# A fitted model's guesses for materials that may not exist (not calculations)

| Crystal | Space group | Case | Method | Remark | Result |
|---|---|---|---|---|---|
| DyTbO₃ on a WSe₂ monolayer substrate | - | - | ML-r2SCAN with hybrid band edges | a learned potential made the glass; this method failed a lab check; 4f levels left out | conduction band offset (DyTbO₃ relative to WSe₂) 2.58 eV |
| ZnSiAsP | Cc, monoclinic | - | ML-r²SCAN | - | directionally averaged lattice thermal conductivity κl at 300 K for a monoisotopic composition (Peierls–Boltzmann equation, r2SCAN) 22.5 W/mK |
| Si₆Sn₅ | C2/c, monoclinic | Si hopping between interstitial positions, path: the easiest | ML-r2SCAN on a learned potential's paths | - | migration energy barrier 0.55 eV |
| Mg₃B₁₃N₁₅ | R3m, rhombohedral | - | ML-r²SCAN | - | ε∞ (r2SCAN) 4.34 |
| Bi₂Mg₈O₁₁ | Aem2, orthorhombic | - | ML-r²SCAN | - | valence-band hole effective mass 0.81 mₑ |
| film of Sb(0001) on LaPO₄(010) (monazite type) | - | - | ML-r2SCAN+rVV10 | this method failed a lab check | reversible work per unit area to separate the interface into two free surfaces 0.26 J m⁻² |
| crystalline Pt₃W on SiO₂ | - | - | ML-r²SCAN | a learned potential made the glass; this method failed a lab check | effective work function 5.02 eV |
| Ga₂ZrBr₈ | Pnnm, orthorhombic | evaluated at temperature T = 300 K | ML-r2SCAN+U+rVV10 | - | kL (no isotope scattering) 0.40 W/mK |
| CoSnGe (001) surface | Cmce, orthorhombic | - | ML-r²SCAN | - | surface energy σ 0.97 J m⁻² |
| Bi(011̄2) (R3̄m)/AlN(112̄0) (P6₃mc) contact, fit 2 | - | - | ML-r2SCAN+rVV10 with HSE06 band edges | this method failed a lab check | ΦBn 3.01 eV |
| film of Cr(110) on CaF₂(111) (fluorite type) | - | - | ML-r2SCAN+rVV10 | this method failed a lab check | reversible work per unit area to separate the interface into two free surfaces 0.59 J m⁻² |
| Sb3PTe6 | P21/m | (10-2) surface | ML-r2SCAN+D4 | - | E_vac − E_VBM 4.64 eV |
| Ca₂MgS₃ | Immm, orthorhombic | - | ML-r²SCAN | - | static k value 15.9 |
| Ni₃ZnO₆ | P2₁/m, monoclinic | - | ML-r²SCAN | - | predicted electronic band gap 0.18 eV |
| CaPd₃Ga₂ | P6/mmm, hexagonal | - | ML-r²SCAN | - | B0 117 GPa |
| La₂ScAlO₆ | R3̄, rhombohedral | H in an interstitial position (Hᵢ) | ML-r2SCAN with HSE06 band edges | further charges may be stable | acceptor level (0/-1) above Ev 3.99 eV |
| Cs2AgAuBr6 | I4/mmm | Ag and Au on each other's sites, charge: 0 | ML-r2SCAN+rVV10 | - | defect formation energy E_form of a closely spaced antisite pair 0.32 eV |
| Mn2LuTaO6 | P21/m | - | ML-r²SCAN | - | conduction-band effective mass 1.49 mₑ |
| AlN(101̄0)–PdTe₂ interface | - | - | ML-r2SCAN with HSE06 band edges | this method failed a lab check | ΦBn 2.82 eV |
| YPtAuZn | R3m, rhombohedral | - | ML-r²SCAN | - | predicted electronic band gap 0.00 eV |
| ordered Ti₂V₂In₀.₅Ga₀.₅N₃ | P1, triclinic | - | ML-r²SCAN | - | room-temperature resistivity 80 μΩ cm |
| EuGd₂Te₄ | P2/m, monoclinic | - | ML-r2SCAN+rVV10 | - | ΔEf -1.74 eV/atom |
| Sc₀.₈Si₀.₂O₁.₆ on an InP substrate | - | - | ML-r2SCAN with hybrid band edges | a learned potential made the glass; this method failed a lab check | conduction band offset (Sc₀.₈Si₀.₂O₁.₆ relative to InP) 2.96 eV |
| La₃FeO₆ | Cmc2₁, orthorhombic | - | ML-r²SCAN | without LO-TO splitting | highest optical phonon frequency at Γ 623 cm^-1 |